Surrogate-model predictions

Formula; Theory; Remark; W_sep [J/m²]
TiSi₂(010) (Fddd) on a tetragonal CuGaS₂(101) substrate; ML-r²SCAN+rVV10; this method failed a lab check: work of separation; 1.4